Estimates, from a fitted model

Columns: ML-estimated band gap [eV]; ML-estimated atomic volume Ω [Å³ per atom]
Sc2Cu2Ni3Se6 | 0.52 18.35
YSi₂SbO₈ | 5.2 11.86
AlP₀.₀₆V₀.₉₄Te₂O₈ [P2₁/c] | 2.9 13.21
Dy2Si0.25Sn0.75S5 [Pbam] | 1.7 20.7
PZn | 1.2 17.48
Pb₀.₂Bi₁.₈S₃ | 1.1 25.0
Ni₂.₉₄As₂Pd₀.₀₆O₈ | 3.5 10.61
InP0.8N0.2 | 0.9 23.2
CsS₇SbSe₂ | 2.1 28.1
YbNb₀.₇₅Ta₀.₂₅O₄ [C2/c] | 4.7 11.89
TbLuSe3 | 1.6 25.1
ErCsZnS₃ | 3.3 26.5
Zn₂FeHO₃.₈Se₀.₂ | 2.7 11.63
CuAl₂PSe₂ | 2.4 21.0
Cs3Na4La6Ag9Te17 | 1.6 32.3
MgTa₂V₂O₁₁ | 2.7 13.85
KPbBr₃ | 2.9 33.8
Yb₂BeSe₄ [Fd3̄m] | 1.8 23.8
InSnAsO₀.₀₈Se₀.₉₂ | 0.46 27.2
Tl₇TeS₅Pd | 0.9 27.0
Sn0.96Ge0.04Se | 0.9 26.7
Rb₇AsS₆ | 2.6 33.8
Sb₆In₇ | 0.19 34.1
RbNiI₃ [P6₃/mmc] | 1.5 35.2